Estimates from a network trained on simulations for materials that may not exist

formula; space group; theory; result
Ga₆H₁₈Mn₁₀O₂ (113) surface; P1̄, no. 2; ML-RPBE; adsorption energy of OH by RPBE -0.12 eV
Na2AgIrF8; P2/m; ML-DFT-r2SCAN; mean electron mass 17.5 m_e